Neither calculated nor measured, every value below is a machine-learned model's estimate of what the named method would find. Some random noise has been added.

Method: ML-predicted HSE06; property: pair binding energy (energy of the isolated neutral defects minus that of the neutral pair); structure: a single Nb interstitial adjacent to the Ni interstitial in Si; value: 1.3 eV.
We consider Pt(001) in contact with α-cristobalite-type SiO2(111) across an interface containing S at 0.29 monolayer coverage (remark: not checked against measurements), for which the ML-predicted r2SCAN film-substrate work of separation (including relaxation, with the impurity remaining on the surface where it is more stable) is 0.3 J/m².
System: a single P atom replacing Si at the junction of Mo3Ge and Si(110) (remark: an idealized interface); functional: ML-predicted r2SCAN; bulk-to-interface transfer energy (dopant energy at the best interface site minus that in the semiconductor): -0.98 eV.
Property: trap binding energy (last interstitial only, all species neutral, positive if trapped); system: the complex formed when the Au interstitial joins the Sb4V cluster in Si; ML-predicted HSE06 value: 2.38 eV.
The total complex binding energy (summed formation energies of the neutral constituents minus that of the neutral cluster) obtained with ML-predicted HSE06 for a complex of one vacancy and two Bi and two Sn on adjoining lattice sites in Ge is 4.13 eV.
The ML-predicted HSE06 number for the binding energy (cost of moving the two defects far apart, all species neutral) of bulk hexagonal BN with an extra Cu atom between lattice sites sitting right next to a vacant B site is 7.5 eV.
